These calculated values have been blurred a little, so none is exact.

Going by approximate r2SCAN with HSE06 band edges, the Schottky barrier height for electrons for a Nb₃Ge contact on Si(110) should be about 0.77 eV.
With exchange and correlation described by approximate r2SCAN, the interfacial segregation energy relative to bulk GaAs for Zn in place of Al or Ga at the interface of AlAs on GaAs(001) (1.56×10¹⁴ per cm²) is about 0.05 eV.
The approximate r2SCAN+rVV10 value of the ideal work of separation for BN(110) [F4̄3m] on a GeSb₂Te₄(0001) [R3̄m] substrate is about 0.8 J/m2.
When the TiB(001) [Pnma]/ZnGa₂O₄(100) [Fd3̄m] contact (remark: this method failed a lab check: a barrier's change between two metals on one substrate) is treated with approximate r2SCAN+rVV10 with HSE06 band edges, the Schottky barrier height for holes is 3.87 eV.
The approximate HSE06 number for the binding energy Eb (energy released on pairing) for neutral defects of a Ga–Zn defect pair (GaAl–ZnAl) in wurtzite AlN is -0.09 eV.
Estimated conduction-band offset (CaFI minus MoSe₂) for a vertical CaFI/MoSe₂ heterostructure of monolayers (approximate r2SCAN+rVV10 with HSE06 band edges): about 1.89 eV.
